Surrogate-model predictions

| Formula | Symmetry | System | Theory | Remark | Result |
|---|---|---|---|---|---|
| zincblende gallium antimonide | F-43m, cubic | lithium–copper defect pair (Li_i–Cu_Ga) | estimated DFT-HSE06 | - | E_bind (> 0 is attractive) for neutral pair from neutral constituents 1.1 eV |
| wurtzite aluminum nitride | P63mc, hexagonal | oxygen–manganese defect pair (O_i–Mn_Al) | estimated DFT-HSE06 | shallow levels aren't counted | (2-/1-) CTL above the VBM 3.43 eV |
| alpha-quartz silica | P3221, trigonal | hafnium–arsenic defect pair (Hf_Si–As_Si) | ML-predicted DFT-HSE06 | - | E_bind (> 0 is attractive) for neutral pair from neutral constituents 0.35 eV |
| cubic zinc telluride | - | silicon–carbon defect pair (Si_Zn–C_Zn) | ML-predicted DFT-HSE06 | - | E_bind (> 0 is attractive) for (C_Zn-Si_Zn)[4+] formed from C_Zn[2+] + Si_Zn[2+] -0.83 eV |
| bulk 2H-tungsten diselenide | P63/mmc, hexagonal | Ga_i migration, +1 charge state | estimated DFT-HSE06 | - | migration barrier 1.38 eV |
| InGaZnO4 | P2/m | Sc on Ga's site next to W on In's site, an ordered alloy | ML-estimated DFT-HSE06 | - | E_bind (> 0 is attractive) for Fermi energy at the valence band edge 0.09 eV |
| HfZrO4 | Pc | In on Zr's site next to interstitial O, an ordered alloy | ML-predicted DFT-HSE06 | - | E_bind (> 0 is attractive) for (In_Zr-O_i)[3-] formed from In_Zr[1-] + O_i[2-] -0.03 eV |
| 4H-silicon carbide | - | selenium–carbon defect pair (Se_Si–C_Si) | ML-DFT-HSE06 | - | E_bind (> 0 is attractive) for neutral pair from neutral constituents 0.53 eV |
| fluorite-type calcium fluoride | Fm-3m, cubic | Br_i migration, -1 charge state | estimated DFT-HSE06 | - | migration barrier 0.72 eV |
| beta-gallium(III) oxide | - | manganese–cadmium defect pair (Mn_i–Cd_Ga) | ML-estimated DFT-HSE06 | - | E_bind (> 0 is attractive) for neutral pair from neutral constituents 3.33 eV |
| monoclinic hafnia | - | tungsten–beryllium defect pair (W_Hf–Be_Hf) | ML-DFT-HSE06 | shallow levels aren't counted | (2-/1-) CTL above the VBM 4.08 eV |
| zinc-blende GaAs | F-43m | Mo on Ga's site next to Se on As's site | ML-DFT-HSE06 | - | E_bind (> 0 is attractive) for neutral pair from neutral constituents 0.89 eV |
| cubic yttria | Ia-3, cubic | manganese–germanium defect pair (Mn_i–Ge_Y) | surrogate DFT-HSE06 | - | E_bind (> 0 is attractive) for Fermi energy at the conduction band edge 0.71 eV |
| tetragonal STO | I4/mcm, tetragonal | iron–barium defect pair (Fe_i–Ba_Sr) | ML-estimated DFT-HSE06 | - | E_bind (> 0 is attractive) for (Ba_Sr-Fe_i)[3+] formed from Ba_Sr[0] + Fe_i[3+] -0.09 eV |
| zincblende aluminum arsenide | - | hafnium–calcium defect pair (Hf_Al–Ca_Al) | estimated DFT-HSE06 | - | E_bind (> 0 is attractive) for (Ca_Al-Hf_Al)[0] formed from Ca_Al[1-] + Hf_Al[1+] 0.41 eV |
| beta-Si3N4 | P63/m | Ca on Si's site next to Cd on Si's site | ML-DFT-HSE06 | shallow levels aren't counted | (0/1+) CTL above the VBM 0.25 eV |
| diamond-cubic Ge | Fd-3m | P on Ge's site next to interstitial Cl | ML-DFT-HSE06 | - | E_bind (> 0 is attractive) for (P_Ge-Cl_i)[0] formed from P_Ge[1+] + Cl_i[0] + e⁻ 0.68 eV |
| Si2N2O | Cmc21 | Al on Si's site next to Ge on Si's site | estimated DFT-HSE06 | - | E_bind (> 0 is attractive) for (Al_Si-Ge_Si)[3-] formed from Al_Si[1-] + Ge_Si[2-] -1.05 eV |
| monoclinic zirconium dioxide | P21/c, monoclinic | chlorine–lanthanum defect pair (Cl_i–La_Zr) | ML-estimated DFT-HSE06 | shallow levels aren't counted | (1-/0) CTL above the VBM 2.56 eV |
| fcc rhodium metal | Fm-3m, cubic | vacancy-mediated silver diffusion on the rhodium sublattice | ML-predicted DFT-r2SCAN | - | migration barrier 1.82 eV |
| magnesium oxide | Fm-3m, cubic | selenium–aluminum defect pair (Se_O–Al_Mg) | ML-predicted DFT-HSE06 | - | E_bind (> 0 is attractive) for (Al_Mg-Se_O)[3+] formed from Al_Mg[1+] + Se_O[2+] -0.59 eV |
| hexagonal gallium nitride | - | yttrium–sulfur defect pair (Y_Ga–S_N) | surrogate DFT-HSE06 | - | E_bind (> 0 is attractive) for (S_N-Y_Ga)[1+] formed from S_N[1+] + Y_Ga[0] -0.15 eV |
| wurtzite ZnO | P63mc | K on Zn's site next to Li on Zn's site | estimated DFT-HSE06 | - | E_bind (> 0 is attractive) for (K_Zn-Li_Zn)[2-] formed from K_Zn[1-] + Li_Zn[1-] -0.34 eV |
| ZrSiO4 | I41/amd | Si on Zr's site next to interstitial Co | ML-estimated DFT-HSE06 | - | E_bind (> 0 is attractive) for (Si_Zr-Co_i)[0] formed from Si_Zr[1-] + Co_i[1+] 2.04 eV |
| bixbyite indium(III) oxide | - | chlorine–nitrogen defect pair (Cl_i–N_O) | ML-estimated DFT-HSE06 | shallow levels aren't counted | (3+/4+) CTL below the CBM 1.88 eV |
| hexagonal La2O3 | P-3m1 | Mn on La's site next to Ni on La's site | ML-estimated DFT-HSE06 | - | E_bind (> 0 is attractive) for (Mn_La-Ni_La)[3+] formed from Mn_La[2+] + Ni_La[1+] 0.27 eV |
| diamond cubic Si | Fd-3m | Al on Si's site next to interstitial Cl | surrogate DFT-HSE06 | - | E_bind (> 0 is attractive) for neutral pair from neutral constituents 2.07 eV |
| 2H-molybdenum disulphide | - | rhenium–carbon defect pair (Re_Mo–C_Mo) | surrogate DFT-HSE06 | - | E_bind (> 0 is attractive) for neutral pair from neutral constituents 1.06 eV |
| tetragonal germania | - | vacancy–sulfur defect pair (V_O–S_O) | ML-predicted DFT-HSE06 | - | E_bind (> 0 is attractive) for (S_O-V_O)[0] formed from S_O[0] + V_O[0] 0.51 eV |
| zincblende cadmium telluride | F-43m, cubic | silicon–barium defect pair (Si_Cd–Ba_Cd) | surrogate DFT-HSE06 | - | E_bind (> 0 is attractive) for (Ba_Cd-Si_Cd)[0] formed from Ba_Cd[0] + Si_Cd[0] 0.36 eV |
| alpha-aluminum oxide | - | titanium–niobium defect pair (Ti_Al–Nb_Al) | ML-DFT-HSE06 | - | E_bind (> 0 is attractive) for (Nb_Al-Ti_Al)[2-] formed from Nb_Al[1-] + Ti_Al[1-] 0.46 eV |
| zincblende boron nitride | F-43m, cubic | Au_i migration, -1 charge state | ML-estimated DFT-HSE06 | - | migration barrier 1.45 eV |